Neural-network predictions for possibly hypothetical materials.

Calculations on orthorhombic Fe3Ge (Pmmn) with ML-r²SCAN yield an unscreened plasma frequency of 5.21 eV.
With ML-r²SCAN+rVV10, we obtain for rhombohedral Ca2Mg2As2Pd2S5 (R-3m) a predicted band gap of 0.00 eV.
Calculations on a PbGe0.75Hf0.25O3/La0.5Y0.5Al0.5Sc0.5O3 heterostructure on Sr0.5Ca0.5GeO3(001) with an ML model of a dielectric-dependent hybrid with spin–orbit coupling (remark: this method failed a lab check) yield a conduction band offset of La0.5Y0.5Al0.5Sc0.5O3 with respect to PbHf0.25Ge0.75O3 of 2.62 eV.
With an ML model of the study of adsorption in HSE06+D4 (starting from r²SCAN+rVV10's structures), we obtain for the (112) surface of Cd2SnSiP4 (I-4) an adsorption energy E_ads of CO calculated using HSE06 with the D4 dispersion correction of -0.64 eV.
Calculations on CaMg2N2 (P-3m1) with ML-r²SCAN yield a modulus of rigidity of 83 GPa.
With ML-r²SCAN with HSE06's shift, we obtain for amorphous Nb42Ti33K16Si9 oxide (remark: a learned potential made the glass; this method failed a lab check) a predicted Tauc gap of 4.21 eV.
Calculations on the Al–Cu antisite pair in orthorhombic AlIr6Cu2 (Fmmm) (charge: 0) with ML-r²SCAN yield a formation energy of a close antisite pair of -0.07 eV.
Calculations on TiC (001) covered by Pd (001) with ML-r²SCAN+rVV10 (remark: this method failed a lab check) yield a W_sep of 3.29 J/m².
Calculations on monoclinic Cd3Fe8O16H2 (Cm) with ML-r²SCAN+U yield a modulus of rigidity of 48.5 GPa.
Calculations on Ba3Zr4 (Cmcm) with ML-r²SCAN yield a predicted band gap of 0.00 eV.
With ML-r²SCAN+rVV10, we obtain for Ca2PrRu3 (Cmmm) (remark: 4f levels left out) a predicted band gap of 0.00 eV.
With ML-r²SCAN, we obtain for a trigonal Ti6Ge(0001) slab (P31m) a surface energy per unit area of 1.96 J/m².
With ML-r²SCAN, we obtain for the a-SiO2/a-HfO2 heterostructure with a ternary oxide interlayer of 75 cation% Pr and 25 cation% W (remark: a learned potential made the glass; this method failed a lab check; the HfO2 is largely crystalline) a threshold voltage shift ΔVth of -0.459 V.
With ML-r²SCAN+U+rVV10, we obtain for Ba14Mn8Ga2Te7O46 (C2/m) (at 300 K) an isotope-pure lattice thermal conductivity (LTC) of 2.21 W m⁻¹ K⁻¹.
Calculations on a-Ge0.72Sc0.19Mg0.09O1.815 with ML-r²SCAN (remark: a learned potential made the glass) yield a formation energy of -2.40 eV atom⁻¹.
Calculations on rhombohedral NaHoS2 (0001)/tetragonal BaZrN2 (001) with ML-r²SCAN+rVV10 with HSE06 band edges (remark: 4f levels left out) yield a valence band offset of NaHoS2 with respect to BaZrN2 of -1.62 eV.